We used a machine-learned model to estimate what the named method would give for every value below; these are not calculations or measurements. Some random noise has been added.

Entry for an interstitial fluorine atom bound to a complex of one vacancy and one C on adjoining lattice sites in Si: ML-estimated DFT-HSE06 attachment energy (one extra neutral interstitial joining a neutral cluster, positive if bound) = about 3.0 eV.
Going by ML-estimated DFT-HSE06, the binding energy (positive if they attract) (between neutral defects) for Ge-site In neighboring Ge-site Re in zinc-blende Si0.5Ge0.5 (ordered mixed crystal) should be 0.69 eV.
Estimated trapping energy (energy released when the neutral cluster binds one more neutral interstitial) for the defect in diamond cubic Si (Fd3̄m) made by adding the copper interstitial to a single CV defect (ML-estimated DFT-HSE06): 4.43 eV.
ML-estimated DFT-HSE06 | a vacancy decorated with one Sb and three Zn on adjacent substitutional sites in Si (remark: all defects neutral) | total cluster binding energy | about 7.4 eV
The ML-estimated DFT-HSE06 number for the binding energy (positive if they attract) (between neutral defects) of Ba on the Si site next to La on the Ge site in zinc blende Si0.5Ge0.5 (F-43m, #216, alloy in an ordered configuration) is 1.9 eV.
With the ML-estimated DFT-HSE06 functional, the binding energy (energy cost of separating the pair) for neutral defects for S on Si's site next to Ta on Si's site in zinc-blende SiGe (F-43m, an ordered alloy) works out to 1.11 eV.
Applied to the complex formed when the Mo_i defect joins a single Se4V defect in diamond cubic silicon (Fd-3m), ML-estimated DFT-HSE06 gives the interstitial trapping energy (energy before capture minus energy after, neutral charge states throughout) as 0.6 eV.
The total binding energy (fully separated minus clustered, neutral charge states throughout) that ML-estimated DFT-HSE06 assigns to a vacancy whose nearest neighbours include one In and one Be in diamond-cubic Ge (Fd-3m) is about 2.1 eV.
For C_Ge-Ni_i in zinc-blende GeSi (an ordered alloy), the association energy for neutral defects (positive if bound) expected from ML-estimated DFT-HSE06 is 0.21 eV.
In the case of Pt at a substitutional site next to Pd in an interstitial position in diamond cubic silicon (Fd-3m), the binding energy (positive if they attract) (between neutral defects) from ML-estimated DFT-HSE06 is 1.10 eV.
For a system consisting of the Sr-Ru pair (SrSi–RuSi) in zinc-blende SiGe (ordered alloy phase), the ML-estimated DFT-HSE06 complex binding energy for neutral pair from neutral constituents (> 0 is attractive) is 0.9 eV.
The predicted interstitial detachment energy (cost of moving the added interstitial far from the cluster, all species neutral) for one chlorine atom in an interstitial position trapped by a vacancy with four B on neighbouring lattice sites in diamond-cubic Ge (Fd-3m), using ML-estimated DFT-HSE06, is 4.4 eV.
With ML-estimated DFT-HSE06, the neutral-interstitial binding energy for the dopant-decorated vacancy As4V in diamond-cubic Ge (Fd-3m) with the Mn_i defect attached is 2.80 eV.
The short answer is that the ML-estimated DFT-HSE06 association energy (energy cost of separating the pair) for neutral defects for S in an interstitial position next to a substitutional Zr impurity in diamond cubic Si (Fd3̄m, no. 227) is 2.1 eV.
The ML-estimated DFT-HSE06 prediction for the neutral-interstitial binding energy of one gold atom in an interstitial position bound to a vacancy whose nearest neighbours include four Mg in Si (silicon) is 4.38 eV.
